| Crystal | Symmetry | Functional | εs |
|---|---|---|---|
| HInSe2 | P-4 | ML-r2SCAN and r2SCAN+rVV10 | 9.0 |
| Cu3TaTe2S2 | Cmc2_1 | ML-r2SCAN and r2SCAN+rVV10 | 7.6 |
| Li2CuNi3P2O10 | P-1 | ML-r2SCAN+U and HSE06 | 7.8 |
| BaSr9HgGe3Te14 | Pmc2_1 | ML-r2SCAN and r2SCAN+rVV10 | 20.4 |
| Be3AlSbTe3 | Pmn21 | ML-HSEsol | 9.0 |
| K3PO4 | Pmn2_1 | ML-r2SCANh | 6.04 |
| InScS3 | C2 | ML-r2SCAN+rVV10 | 16.9 |
| Ac7Hf2P9O37 | P2/m | ML-r2SCAN meta-GGA | 11.1 |